Neither calculated nor measured, every value below is a machine-learned model's estimate of what the named method would find. Some random noise has been added.

The ML-estimated HSE06 value of the binding energy (positive if they attract) (between neutral defects) for the Ge–Te complex (GeGa–TeO) in monoclinic InGaZnO4 (IGZO) (P2/m, #10, atomically ordered alloy) is about -0.27 eV.
Result for the complex formed by a B atom occupying a Sc lattice site and a Zn atom occupying a Sc lattice site in cubic Sc2O3 (Ia-3), ML-estimated HSE06 level, E_bind (positive means attraction) for neutral defects: 0.63 eV.
The predicted complex binding energy (positive if bound) for neutral defects for a Na dopant on a Mo site complexed with a Na interstitial defect in 2H-MoS<sub>2</sub> (P6<sub>3</sub>/mmc, #194), using ML-estimated HSE06, is 1.4 eV.
For reference, the ML-estimated HSE06 pairing energy (neutral pair from neutral constituents, energy released on pairing) for a substitutional bromine impurity at the fluorine site complexed with a substitutional antimony impurity at the fluorine site in calcium fluoride (Fm-3m, #225) is 0.31 eV.
For the complex formed by substitutional Re on the Si site and the Cr interstitial in sinoite (N₂OSi₂), ML-estimated HSE06 gives the binding energy (positive if they attract) (between neutral defects) as about 6.1 eV.
In the case of Zn at an interstitial site adjacent to a substitutional Au impurity at the Al site in θ-Al$_{2}$O$_{3}$ (C2/m, monoclinic), the binding energy E$_{b}$ (energy released on pairing) for neutral pair from neutral constituents from ML-estimated HSE06 is 5.6 eV.
For Cr_i-V_Zn in zinc-blende ZnS, ML-estimated HSE06 gives the binding energy (positive if they attract) (between neutral defects) as 5.8 eV.
Next is Re on Ca's site next to Se on F's site in CaF2 (Fm-3m), where ML-estimated HSE06 puts the binding energy E$_{b}$ (positive = bound) for neutral pair from neutral constituents at 6.15 eV.
The binding energy (positive if they attract) (between neutral defects) obtained with ML-estimated HSE06 for Ca substituting for Si adjacent to interstitial Li in 3C-SiC is 2.2 eV.
The binding energy (positive if they attract) (between neutral defects) for the lithium–nickel complex (Li_i–Ni_i) in diamond (carbon), according to ML-estimated HSE06, is about 3.17 eV.
The ML-estimated HSE06 E_bind (neutral defects, positive if bound) for H on C's site next to interstitial Cu in 4H-SiC (P63mc) is 4.11 eV.
